Formula  Method  Remark  Estimated Tauc gap [eV]
amorphous Ge38As27Te35  ML-r²SCAN with HSE06's shift  a learned potential made the glass; this method failed a lab check  0.44
amorphous Si50Al50 oxynitride with 30% N  ML-r²SCAN with HSE06's shift  a learned potential made the glass; this method failed a lab check  5.40